amorphous Si20C30O10H40 (2.482 g/cc) was studied in ML-r²SCAN+rVV10 (remark: a learned potential made the glass), where its modulus of elasticity equals 171 GPa. amorphous C85Al15 (2.924 g/cc) was studied in ML-r²SCAN+rVV10 (remark: a learned potential made the glass), where its modulus of elasticity equals 462 GPa. amorphous 65.8TeO2-27.5Ta2O5-6.7Bi2O3 (mol%) was studied in ML-r²SCAN+rVV10 (remark: a learned potential made the glass), where its modulus of elasticity equals 61 GPa. amorphous Al0.63Sc0.3Zr0.07O0.8N0.49 was studied in ML-r²SCAN+rVV10 (remark: a learned potential made the glass), where its modulus of elasticity equals 162 GPa. Within ML-DFT-r2SCAN, amorphous P34Co27B16Nb23 (remark: a learned potential made the glass; the modulus is about 15% above a fully relaxed glass's) is found to have a modulus of elasticity of 177 GPa. Within ML-r²SCAN+rVV10, amorphous Ga60Ge40 oxide (remark: a learned potential made the glass) is found to have a modulus of elasticity of 89 GPa. Within ML-r²SCAN+rVV10, amorphous 86Ga2O3·14In2O3 (remark: a learned potential made the glass) is found to have a modulus of elasticity of 118 GPa. Within ML-r²SCAN+rVV10, amorphous 71B2O3·29La2O3 (remark: a learned potential made the glass) is found to have a modulus of elasticity of 64 GPa. amorphous Fe70B16Ta14 was studied in ML-DFT-r2SCAN (remark: a learned potential made the glass; the modulus is about 15% above a fully relaxed glass's), where its modulus of elasticity equals 167 GPa. Within ML-r²SCAN+rVV10, amorphous BaO (remark: a learned potential made the glass) is found to have a modulus of elasticity of 37 GPa. amorphous 71TiO2·29GeO2 was studied in ML-r²SCAN+rVV10 (remark: a learned potential made the glass), where its modulus of elasticity equals 97 GPa. amorphous Hf0.84Y0.16O1.444N0.317 was studied in ML-r²SCAN+rVV10 (remark: a learned potential made the glass), where its modulus of elasticity equals 149 GPa. amorphous As4Ag8Se88 was studied in ML-r²SCAN+rVV10 (remark: a learned potential made the glass), where its modulus of elasticity equals 16 GPa. amorphous 48.1Al2O3-29.6SiO2-22.2GeO2 (mol%) was studied in ML-r²SCAN+rVV10 (remark: a learned potential made the glass), where its modulus of elasticity equals 120 GPa. amorphous Ti73Ge13B14 oxide was studied in ML-r²SCAN+rVV10 (remark: a learned potential made the glass), where its modulus of elasticity equals 101 GPa. amorphous 48.8La2O3-42.5MgO-8.7Nb2O5 (mol%) was studied in ML-r²SCAN+rVV10 (remark: a learned potential made the glass), where its modulus of elasticity equals 88 GPa.